# Estimates from a network trained on simulations for known or invented materials (not calculations)

Within ML-r²SCAN, Bi₂HgPu (P4/nmm, No. 129) is found to have a formation energy of -0.39 eV per atom.

Within ML-HSE06+D3, GaScS₂ (P-6m2, No. 187) is found to have a formation energy of -1.41 eV per atom.